Estimated by a model fitted to DFT

When As on N's site next to Li on Al's site in wurtzite AlN (space group P63mc) is calculated with ML-predicted HSE06, the pairing energy for (As_N–Li_Al)[2+] from As_N[2+] + Li_Al[0] (isolated defects minus complex) is 4.7 eV. We ran ML-estimated HSE06 on a lanthanum dopant on a hafnium site next to an interstitial vanadium atom in m-hafnium oxide and found that its pairing energy for E_F = E_v + E_g/2 (isolated defects minus complex) is 0.77 eV. We ran estimated r2SCAN on Ar migration by the interstitial mechanism in HfZrO4 (space group Pc) (ordered ferroelectric, charge 0) and found that its migration barrier is 1.52 eV. We ran surrogate HSE06 on Re on C's site next to interstitial Fe in 4H-SiC (space group P63mc) and found that its pairing energy for (Re_C–Fe_i)[3+] from Re_C[2+] + Fe_i[+] (isolated defects minus complex) is -0.1 eV. We ran surrogate HSE06 on a hafnium dopant on an aluminum site next to an interstitial nitrogen atom in theta-alumina and found that its pairing energy for n-type limit, E_F = E_c (isolated defects minus complex) is 0.46 eV. When interstitial hafnium (Hf_i) diffusion in zincblende zinc sulfide (space group #216) (q=+4) is calculated with ML-estimated HSE06, the migration barrier is 1.81 eV. We ran estimated HSE06 on Zr migration by the interstitial mechanism in C (space group Fd-3m) (diamond-cubic, charge +2) and found that its migration barrier is 2.5 eV. We ran ML-predicted HSE06 on C on O's site next to Sb on In's site in bixbyite In2O3 (space group Ia-3) and found that its pairing energy for (C_O–Sb_In)[0] from C_O[2+] + Sb_In[2+] + 4 e⁻ (isolated defects minus complex) is 1.06 eV. We ran estimated HSE06 on Co migration by the interstitial mechanism in YF3 (space group Pnma) (orthorhombic, charge +2) and found that its migration barrier is 1.63 eV. When a carbon dopant on a nitrogen site next to a tantalum dopant on a silicon site in disilicon dinitride oxide (space group #36) is calculated with ML-estimated HSE06 (remark: shallow levels aren't counted), the charge-state transition level (0/−) under the CBM is 1.12 eV. When an aluminum dopant on a zirconium site next to a beryllium dopant on a zirconium site in monoclinic zirconia is calculated with ML-predicted HSE06, the pairing energy for (Al_Zr–Be_Zr)[2+] from Al_Zr[+] + Be_Zr[+] (isolated defects minus complex) is 1.29 eV. We ran ML-estimated HSE06 on a substitutional silver impurity next to an interstitial fluorine atom in diamond-cubic germanium (space group #227) and found that its pairing energy for neutral pair from neutral constituents (isolated defects minus complex) is 0.86 eV. We ran surrogate HSE06 on a niobium dopant on a zinc site next to a titanium dopant on a zinc site in wurtzite zinc oxide and found that its pairing energy for (Nb_Zn–Ti_Zn)[4+] from Nb_Zn[2+] + Ti_Zn[2+] (isolated defects minus complex) is -1.62 eV. We ran ML-HSE06 on a sulfur dopant on an arsenic site next to an interstitial lithium atom in ZB gallium arsenide (remark: shallow levels aren't counted) and found that its charge-state transition level (2+/0) referenced to the VBM is 1.14 eV. When a carbon dopant on a molybdenum site next to an interstitial oxygen atom in molybdenite (molybdenum disulfide) (space group #194) is calculated with surrogate HSE06, the pairing energy for (C_Mo–O_i)[2−] from C_Mo[2−] + O_i[0] (isolated defects minus complex) is 0.53 eV. We ran ML-HSE06 on interstitial lanthanum (La_i) diffusion in zincblende boron arsenide (space group #216) (q=+3) and found that its migration barrier is 2.42 eV. When an interstitial chromium atom next to an interstitial oxygen atom in zincblende Si0.5Ge0.5 (chemically ordered alloy) is calculated with ML-estimated HSE06, the pairing energy for (Cr_i–O_i)[2+] from Cr_i[2+] + O_i[0] (isolated defects minus complex) is 0.53 eV. We ran ML-estimated HSE06 on an aluminum dopant on a gallium site next to a strontium dopant on a gallium site in beta-gallium oxide (space group #12) (remark: shallow levels aren't counted) and found that its charge-state transition level (0/−) referenced to the VBM is 0.95 eV. We ran ML-predicted HSE06 on Sn on Y's site next to Zn on Y's site in cubic Y2O3 (space group Ia-3) (remark: shallow levels aren't counted) and found that its charge-state transition level (2+/+) referenced to the VBM is 0.68 eV. When Ga on Si's site next to Mg on Si's site in HfSiO4 (space group I41/amd) is calculated with ML-HSE06, the pairing energy for (Ga_Si–Mg_Si)[+] from Ga_Si[0] + Mg_Si[+] (isolated defects minus complex) is 0.68 eV. When a substitutional aluminum impurity next to an interstitial sodium atom in diamond cubic silicon is calculated with ML-predicted HSE06, the pairing energy for n-type limit, E_F = E_c (isolated defects minus complex) is 0.57 eV. When a boron dopant on an aluminum site next to a manganese dopant on an aluminum site in zincblende aluminum arsenide is calculated with estimated HSE06 (remark: shallow levels aren't counted), the charge-state transition level (0/−) referenced to the VBM is 0.89 eV. We ran ML-estimated HSE06 on migration of the S_O–Va_O pair in garnet YAG (space group #230) (q=+2) and found that its migration barrier is 1.88 eV. When a fluorine dopant on a phosphorus site next to a zinc dopant on an indium site in ZB indium phosphide is calculated with ML-predicted HSE06 (remark: shallow levels aren't counted), the charge-state transition level (+/−) referenced to the VBM is 1.33 eV.